Surrogate-model predictions

Calculations on a single Co interstitial with the Sn-on-Hf substitution as its nearest neighbour in polar orthorhombic HfO2 (Pca21) with estimated HSE06 (remark: shallow levels aren't counted) yield a thermodynamic charge transition level (+2/+1) from the valence band of 2.81 eV.